| formula | space group | method | remark | result |
|---|---|---|---|---|
| HfAlIr(011) surface | Fmmm | ML-r²SCAN | - | surface energy 2.03 J/m² |
| Hg2Ge2SeSO2 | P-1 | ML-r²SCAN+rVV10 | - | hole mass 0.66 m_e |
| antimony (0001)/TiSi-terminated pentatitanium trisilicide (10−11) (Mn5Si3 structure) | - | ML-r²SCAN+rVV10 | this method failed a lab check | work of separation 1.64 J/m² |
| Ti4GaN2 | Cmcm | ML-r²SCAN | - | resistivity at 300 K 34.1 μΩ cm |